formula	space group	case	functional	result
CoFr3Cl5(101) slab	I4/mcm, no. 140	from the bulk band edges	ML-HSE	ionisation energy 7.13 eV
CoSbO4(11-1) slab	P2/c, no. 13	-	an ML model of the study of adsorption in HSE06 (starting from r2SCAN's structures)	ΔE_ads(OH) at the HSE06 level 1.29 eV